At the ML-r2SCAN level, tetragonal AuPd4Sr2As3 (P-4m2, tetragonal) shows a reflectance at 550 nm of 48 %.

At the ML-r2SCAN level, V3Pd4Pt12Au14 (I4/mmm) shows a reflectance at 550 nm of 66 %.

According to ML-r2SCAN, Sr3Ir2Ga4 (C2/m) has a reflectance at 550 nm of 49 %.

At the ML-r2SCAN level, trigonal In4CuTi3La2 (P-31m, trigonal) shows a reflectance at 550 nm of 53 %.

According to ML-r2SCAN+rVV10, rhombohedral Sn2CoSe (R-3m, rhombohedral) has a reflectance at 550 nm of 53 %.

At the ML-r2SCAN level, cubic CrCuSiMo2W (F-43m, cubic) shows a reflectance at 550 nm of 58 %.

According to ML-r2SCAN, orthorhombic SnPd6Mg5 (Cmmm, orthorhombic) has a reflectance at 550 nm of 56 %.

According to ML-r2SCAN, hexagonal Bi2CrHf6 (P-62m, hexagonal) has a reflectance at 550 nm of 51 %.

According to ML-r2SCAN, tetragonal Ag2Ni9FeY (I4/mmm, tetragonal) has a reflectance at 550 nm of 63 %.

At the ML-r2SCAN level, PdCu9Au2 (P4/mmm) shows a reflectance at 550 nm of 65 %.

According to ML-r2SCAN, orthorhombic RuSc3 (Pnma, orthorhombic) has a reflectance at 550 nm of 52 %.

According to ML-r2SCAN, tetragonal CoLaO4Si2 (P4/mmm, tetragonal) has a reflectance at 550 nm of 25 %.

According to ML-r2SCAN, monoclinic Al2AgCo2 (C2/c, monoclinic) has a reflectance at 550 nm of 51 %.

According to ML-r2SCAN, trigonal Zn2Pt2CuLa (P-3m1, trigonal) has a reflectance at 550 nm of 57 %.

At the ML-r2SCAN level, trigonal Sn2NbScZr3As (P3m1, trigonal) shows a reflectance at 550 nm of 49 %.

At the ML-r2SCAN level, Hf2ZnRu5Ge2 (P4/mbm) shows a reflectance at 550 nm of 50 %.